Estimates from a network trained on simulations for possibly hypothetical materials (not simulated directly).

non-crystalline Si$_{0.72}$Ta$_{0.28}$O$_x$N$_y$ (N/(N+O) = 0.19) was studied in ML-HSE06 (remark: a learned potential made the glass), where its estimated band gap including tail states equals 3.6 eV.

amorphous In76Sc24 oxide was studied in ML-r²SCAN with HSE06's shift (remark: a learned potential made the glass; this method failed a lab check), where its estimated Tauc band gap equals 2.6 eV.

Within ML-r2SCAN, Mg/Cd site exchange in ordered Mg$_{0.5}$Cd$_{0.5}$Se (#33) (charge: 0) is found to have a total energy change on exchanging the positions of two nearby atoms of 0.1 eV.

Within ML-r2SCAN, ordered Mg$_{0.5}$Cd$_{0.5}$As$_2$ (111) (#22) is found to have an ionization potential (IP) of 4.8 eV.